Machine-learning estimates for materials that may not exist (not first-principles results).

N-ended Ta2N(−12−11) covered by Ni(111) by ML-r2SCAN+rVV10 (remark: this method failed a lab check) -> work of separation 3.82 J/m²
α-silicon nitride-type Si3N4(0001) covered by Tl(0001) by ML-r2SCAN+rVV10 (remark: this method failed a lab check) -> work of separation 0.79 J/m²
Co-ended CoSi(111) covered by TiN(001) by ML-r2SCAN+rVV10 (remark: this method failed a lab check) -> work of separation 2.24 J/m²
Au(001) on B2O3(01−11) (trigonal boria structure) by ML-r2SCAN+rVV10 (remark: this method failed a lab check) -> work of separation 0.34 J/m²
Fe(110) on TaN-ended Ta2N(10−11) (ε-Fe2N structure) by ML-r2SCAN+rVV10 (remark: this method failed a lab check) -> work of separation 3.47 J/m²
TiN(001) on SnO2(100) (rutile structure) by ML-r2SCAN+rVV10 (remark: this method failed a lab check) -> work of separation 1.86 J/m²
RuAl(110) on Ni2B(101) (CuAl2 structure) by ML-r2SCAN+rVV10 (remark: this method failed a lab check) -> work of separation 4.39 J/m²
WSi2(110) covered by TiAl(101) by ML-r2SCAN+rVV10 (remark: this method failed a lab check) -> work of separation 3.94 J/m²
TiC(110) covered by Ir(111) by ML-r2SCAN+rVV10 (remark: this method failed a lab check) -> work of separation 5.30 J/m²
BeAl2O4(101) covered by CuZn(110) by ML-r2SCAN+rVV10 (remark: this method failed a lab check) -> work of separation 1.05 J/m²
MgAl2O4(001) covered by Rh(001) by ML-r2SCAN+rVV10 (remark: this method failed a lab check) -> work of separation 1.14 J/m²
Cr(110) on BeAl2O4(100) (olivine structure) by ML-r2SCAN+rVV10 (remark: this method failed a lab check) -> work of separation 1.92 J/m²
polar orthorhombic hafnia-type ZrO2(110) covered by Cu3Au(111) by ML-r2SCAN+rVV10 (remark: this method failed a lab check) -> work of separation 1.25 J/m²
AlF3(10−10) covered by Cu(001) by ML-r2SCAN+rVV10 (remark: this method failed a lab check) -> work of separation 0.26 J/m²
LaScO3(100) covered by Al(111) by ML-r2SCAN+rVV10 (remark: this method failed a lab check) -> work of separation 1.28 J/m²
B-ended W2B(001) covered by Ir(001) by ML-r2SCAN+rVV10 (remark: this method failed a lab check) -> work of separation 5.54 J/m²
Al-ended Ti2AlC(0001) covered by Bi(0001) by ML-r2SCAN+rVV10 (remark: this method failed a lab check) -> work of separation 0.77 J/m²
Sn(100) on La2SiO5(100) (X1 oxyorthosilicate structure) by ML-r2SCAN+rVV10 (remark: this method failed a lab check) -> work of separation 0.70 J/m²
LiAlO2(100) covered by Pb(111) by ML-r2SCAN+rVV10 (remark: this method failed a lab check) -> work of separation 0.33 J/m²
BaO-ended BaZrO3(001) covered by Bi(0001) by ML-r2SCAN+rVV10 (remark: this method failed a lab check) -> work of separation 0.32 J/m²
Mo2B(101) covered by Cd(0001) by ML-r2SCAN+rVV10 (remark: this method failed a lab check) -> work of separation 2.52 J/m²
Li2O(110) covered by Cu(111) by ML-r2SCAN+rVV10 (remark: this method failed a lab check) -> work of separation 1.05 J/m²
BaO(001) covered by Os(0001) by ML-r2SCAN+rVV10 (remark: this method failed a lab check) -> work of separation 0.98 J/m²
TiB(101) covered by Pt(111) by ML-r2SCAN+rVV10 (remark: this method failed a lab check) -> work of separation 4.85 J/m²
Mo2N(001) covered by Ag(111) by ML-r2SCAN+rVV10 (remark: this method failed a lab check) -> work of separation 2.29 J/m²
NbB(111) covered by Au(001) by ML-r2SCAN+rVV10 (remark: this method failed a lab check) -> work of separation 3.09 J/m²
CuAu(101) on ZrO2(−111) (baddeleyite structure) by ML-r2SCAN+rVV10 (remark: this method failed a lab check) -> work of separation 0.89 J/m²
Ta2C(01−12) covered by Sr(111) by ML-r2SCAN+rVV10 (remark: this method failed a lab check) -> work of separation 1.92 J/m²
BaSO4(001) covered by Os(0001) by ML-r2SCAN+rVV10 (remark: this method failed a lab check) -> work of separation 0.58 J/m²
TiB(210) covered by Zn(0001) by ML-r2SCAN+rVV10 (remark: this method failed a lab check) -> work of separation 2.56 J/m²
Na2O(110) covered by W(110) by ML-r2SCAN+rVV10 (remark: this method failed a lab check) -> work of separation 1.71 J/m²
K(110) on La2SiO5(−101) (X1 oxyorthosilicate structure) by ML-r2SCAN+rVV10 (remark: this method failed a lab check) -> work of separation 0.44 J/m²